C22H25NO5S [P1, triclinic] by ML-r2SCAN+rVV10 => mean electron effective mass 10.0 m_e
gallium antimonide–GaScO3 interface by ML-r2SCAN with hybrid band edges (remark: a learned potential made the glass; this method failed a lab check) => electron barrier 1.34 eV
C15H13NO2 [P-1, triclinic] by ML-r2SCAN+rVV10 => predicted band gap 2.66 eV
Mg4Co2NiP3O15 [R-3m, rhombohedral] by ML-r2SCAN+U => hole mass 9.4 m_e
amorphous Si97Al3 oxynitride with 54% N by ML-r2SCAN+rVV10 (remark: a learned potential made the glass) => density 2.78 g/cm³
Fm-3m PtIn2(110) on Pm-3m BaSnO3(100) by ML-r2SCAN+rVV10 with HSE06 band edges (remark: this method failed a lab check) => electron barrier -0.21 eV
rubidium neodymium selenide RbNdSe2 [R-3m, rhombohedral], (10-14) face by ML-r2SCAN+rVV10 (remark: 4f levels left out) => ionization energy 4.76 eV
Co3S4 [C2/m], (001) surface by ML-DFT (r2SCAN) => surface energy 0.81 J/m2
MoCo3Ga2 intermetallic [P4/mmm, tetragonal] by ML-DFT (r2SCAN) => formation energy -0.10 eV/atom
SrSnO3/Sr0.5Pb0.5ZrO3 on SrHf0.25Sn0.75O3(001) by an ML model of a dielectric-dependent hybrid + spin-orbit coupling (remark: this method failed a lab check) => hole barrier from the first layer into the second -1.54 eV
FeAl6 (001) (Cmcm) on top of molybdenum disulfide (0001) (R3m), coincidence cell 2 by ML-r2SCAN+rVV10 with HSE06 band edges (remark: this method failed a lab check) => electron barrier 0.50 eV
Ba2GaO3 [C2/m], Ga and Ba on each other's sites, charge: 0 by ML-DFT (r2SCAN) => energy to exchange two nearby atoms 3.46 eV
Ti4Bi3 intermetallic [I-43d, cubic] by ML-r2SCAN, quasi-harmonic to first order => mean linear thermal expansion at 300 K by r2SCAN 13.0 10⁻⁶/K
cesium potassium protactinium fluoride CsK2PaF8 [I-4m2, tetragonal] by ML-DFT (r2SCAN) (remark: without LO-TO splitting) => highest zone-center phonon frequency 498 cm-1
a-W0.53Sn0.23Fe0.16Ni0.08 by ML-DFT (r2SCAN) (remark: a learned potential made the glass) => density 13.97 g/cm³
gallium nitride–Al0.5Sn0.5O1.5Er0.17 interface by ML-r2SCAN with hybrid band edges (remark: a learned potential made the glass; this method failed a lab check; 4f levels left out) => electron barrier 0.14 eV